## cubic K3BaW4O12 (No. 229)
ML-HSE06 results
estimated band gap: 0.00 eV

## tetragonal RaInAlSe4 (No. 125)
ML-r²SCAN+rVV10 results
shear modulus: 16.4 GPa